KZr6Sn2 in P4/mmm, neutral K vacancy, K-rich
functional: ML-r²SCAN
E_form: 1.3 eV

Au₃BaO in Cmcm, neutral Ba vacancy (V_Ba), Ba-rich
functional: ML-r²SCAN
E_form: 5.4 eV

NH₄CoPO₄·H₂O in Pmn2₁, neutral Co vacancy (V_Co), Co-rich
functional: ML-r²SCAN
E_form: 3.5 eV

Al₂C₃W in Cmc2₁, neutral C vacancy (V_C), C-rich
functional: ML-r²SCAN
E_form: 0.8 eV

Cu₈GaRh₂ in C2/m, neutral Rh vacancy (V_Rh), Rh-rich
functional: ML-r²SCAN
E_form: 1.1 eV

Ag₂CdGeSe₃Te in Cm, neutral Ag vacancy (V_Ag), Ag-rich
functional: ML-r²SCAN
E_form: 0.3 eV

Ge₂LaPtW in C2/m, neutral La vacancy (V_La), La-rich
functional: ML-r²SCAN
E_form: 4.4 eV

magnesium hafnate in R3c, neutral O vacancy (V_O), O-rich
functional: ML-r²SCAN
E_form: 7.2 eV

BiPt₅Si₇Zr₄ in Cccm, neutral Zr vacancy (V_Zr), Zr-rich
functional: ML-r²SCAN
E_form: 3.2 eV

O₈RuSnSr₄ in P4/mmm, neutral O vacancy (V_O), O-rich
functional: ML-r²SCAN
E_form: 3.9 eV

Ti2CoSi2 in P4/mbm, neutral Si vacancy, Si-rich
functional: ML-r²SCAN
E_form: 2.9 eV

Al₄O₈Si in C2/m, neutral Si vacancy (V_Si), Si-rich
functional: ML-r²SCAN
E_form: 14.6 eV